Estimates for ideal, clean interfaces

| compound | functional | work of separation [J/m²] |
|---|---|---|
| hexagonal MoS<sub>2</sub>(0001)/AlInAs<sub>2</sub>(112) [zincblende (110)] interface | ML-r2SCAN+rVV10 | 0.25 |
| Sb<sub>2</sub>S<sub>3</sub>(100)/Bi<sub>2</sub>S<sub>3</sub>(100) interface | ML-r2SCAN+rVV10 | 0.5 |